{"formula": "Te in Ta at 750 K", "xc": "ML-r²SCAN", "free energy of segregation to grain boundaries [eV]": -0.9}
{"formula": "Mg solute in Ru at 850 K", "xc": "ML-r²SCAN", "free energy of segregation to grain boundaries [eV]": -0.6}
{"formula": "Hg solute in Mo at 800 K", "xc": "ML-r²SCAN", "free energy of segregation to grain boundaries [eV]": -1.3}
{"formula": "Zn in Ir at 550 K", "xc": "ML-r²SCAN", "free energy of segregation to grain boundaries [eV]": -0.3}
{"formula": "As solute in W at 500 K", "xc": "ML-r²SCAN", "free energy of segregation to grain boundaries [eV]": -1.9}
{"formula": "C solute in Ni at 450 K", "xc": "ML-r²SCAN", "free energy of segregation to grain boundaries [eV]": -0.8}
{"formula": "N solute in Pt at 500 K", "xc": "ML-r²SCAN", "free energy of segregation to grain boundaries [eV]": -0.4}
{"formula": "Cl solute in Al at 600 K", "xc": "ML-r²SCAN", "free energy of segregation to grain boundaries [eV]": -1.4}
{"formula": "Ba solute in Ti at 750 K", "xc": "ML-r²SCAN", "free energy of segregation to grain boundaries [eV]": -0.6}
{"formula": "La impurity in HCP Co at T = 550 K", "xc": "ML-r²SCAN", "free energy of segregation to grain boundaries [eV]": -1.8}
{"formula": "Pd solute in Al at 550 K", "xc": "ML-r²SCAN", "free energy of segregation to grain boundaries [eV]": -0.4}
{"formula": "Cl in Al at 400 K", "xc": "ML-r²SCAN", "free energy of segregation to grain boundaries [eV]": -1.4}
{"formula": "Sn solute in Pd at 600 K", "xc": "ML-r²SCAN", "free energy of segregation to grain boundaries [eV]": -0.2}
{"formula": "Ge solute in Cu at 450 K", "xc": "ML-r²SCAN", "free energy of segregation to grain boundaries [eV]": -0.4}
{"formula": "C solute in Pt at 550 K", "xc": "ML-r²SCAN", "free energy of segregation to grain boundaries [eV]": -0.4}
{"formula": "I solute in Ir at 600 K", "xc": "ML-r²SCAN", "free energy of segregation to grain boundaries [eV]": -1.8}